A fitted model's guesses for possibly hypothetical materials (not calculations).

Formula, Functional, Electron barrier [eV]
Au(001) on LaScO3(010) (orthorhombic perovskite structure), ML-r²SCAN+rVV10 with HSE06 band edges, 3.88